Surrogate-model predictions

Crystal	Symmetry	Case	Theory	Migration barrier [eV]
BAs	F-43m	C migration by the interstitial mechanism, zinc-blende, charge -1	ML-predicted DFT (r2SCAN)	1.18
β-Ga2O3	C2/m	Va_O-mediated Se_O diffusion, charge state +2	surrogate hybrid DFT (HSE06)	2.39
zinc blende ZnTe	F-43m	interstitial Pd diffusion, charge state +2	surrogate hybrid DFT (HSE06)	0.72
orthorhombic YF3	Pnma	interstitial Br diffusion, charge state -1	estimated hybrid DFT (HSE06)	0.76